Rough figures, taken from calculations and perturbed at random

compound & symmetry & system & method & remark & result \\
\hline
wurtzite GaN & P6$_3$mc, #186 & $\mathrm{Li_{i}}$–$\mathrm{Fe_{Ga}}$ pair & approximate HSE06 hybrid DFT & - & association energy (neutral pair from neutral constituents, positive means attraction) 0.62 eV \\
beta-Ga$_2$O$_3$ & C2/m, #12 & $\mathrm{S_{O}}$–$\mathrm{Cl_{O}}$ pair & approximate HSE06 hybrid DFT & Cl_O–S_O(+5) may not be converged; S_O(+4) may not be converged; the host may rearrange around S_O(+4) & association energy (Fermi level at the host's own trapped hole's level, positive means attraction) -0.84 eV \\
diamond cubic Si & Fd-3m, #227 & $\mathrm{Sn_{Si}}$–$\mathrm{Se_{Si}}$ pair & approximate HSE06 hybrid DFT & - & association energy ($\mathrm{Se_{Si}}^{+1}$ + $\mathrm{Sn_{Si}}^{0}$ ⇌ ($\mathrm{Se_{Si}}$-$\mathrm{Sn_{Si}}$)$^{+1}$, positive means attraction) 0.02 eV \\
4H-SiC & - & $\mathrm{N_{C}}$–$\mathrm{N_{C}}$ pair & approximate HSE06 hybrid DFT & N_C–N_C(+1) may not be converged & association energy ($\mathrm{N_{C}}^{+1}$ + $\mathrm{N_{C}}^{+1}$ + e⁻ ⇌ ($\mathrm{N_{C}}$-$\mathrm{N_{C}}$)$^{+1}$, positive means attraction) 0.06 eV \\
monoclinic HfO$_2$ & - & $\mathrm{Ca_{Hf}}$–$\mathrm{Ca_{Hf}}$ pair & approximate HSE06 hybrid DFT & the host may rearrange around Ca_Hf–Ca_Hf(-1); the host may rearrange around Ca_Hf(0) & association energy ($\mathrm{Ca_{Hf}}^{-1}$ + $\mathrm{Ca_{Hf}}^{0}$ ⇌ ($\mathrm{Ca_{Hf}}$-$\mathrm{Ca_{Hf}}$)$^{-1}$, positive means attraction) 1.38 eV \\
alpha-quartz SiO$_2$ & P3$_2$21, #154 & $\mathrm{F_{i}}$–$\mathrm{Hf_{Si}}$ pair & approximate HSE06 hybrid DFT & the host may rearrange around Hf_Si–F_i(0); Hf_Si–F_i can rearrange into a lower defect; F_i can rearrange into a lower defect & association energy (neutral pair from neutral constituents, positive means attraction) 0.41 eV \\
corundum (Al$_2$O$_3$) & - & $\mathrm{H_{i}}$–$\mathrm{Ge_{Al}}$ pair & approximate HSE06 hybrid DFT & - & association energy ($\mathrm{Ge_{Al}}^{-1}$ + $\mathrm{H_{i}}^{-1}$ ⇌ ($\mathrm{Ge_{Al}}$-$\mathrm{H_{i}}$)$^{-2}$, positive means attraction) 1.07 eV \\
rutile GeO2 & P42/mnm & Ga on Ge's site next to Ga on Ge's site & approximate HSE06 hybrid DFT & - & association energy (neutral pair from neutral constituents, positive means attraction) -0.05 eV \\